Approximate values from a learned model

When a-HZO (Hf:Zr = 80:20) is calculated with ML-r²SCAN+rVV10 (remark: a learned potential made the glass), the formation energy is -3.7 eV/atom. When amorphous germanium-antimony-selenium (9 at.% Ge, 24 at.% Sb and 67 at.% Se) is calculated with ML-r²SCAN+rVV10 (remark: a learned potential made the glass), the formation energy is -0.2 eV/atom. When amorphous zirconium-aluminum-boron (39 at.% Zr, 18 at.% Al and 43 at.% B) is calculated with ML-r2SCAN meta-GGA (remark: a learned potential made the glass), the formation energy is -0.4 eV/atom. When a-Sc40.7O55.7N3.6 is calculated with ML-r²SCAN+rVV10 (remark: a learned potential made the glass), the formation energy is -3.6 eV/atom. When amorphous W60Ge30Cr10 is calculated with ML-r2SCAN meta-GGA (remark: a learned potential made the glass), the formation energy is 0.4 eV/atom. We ran ML-r²SCAN+rVV10 on a-Pb27.6Bi12.6Ba6.6O53.2 (remark: a learned potential made the glass) and found that its formation energy is -1.4 eV/atom. We ran ML-r²SCAN+rVV10 on yttrium-molybdenum metallic glass (85 at.% Y and 15 at.% Mo, ρ = 1.823 g/cm³) (remark: a learned potential made the glass) and found that its formation energy is 0.2 eV/atom. We ran ML-r²SCAN+rVV10 on amorphous Ge24S66Te10 (remark: a learned potential made the glass) and found that its formation energy is -0.2 eV/atom.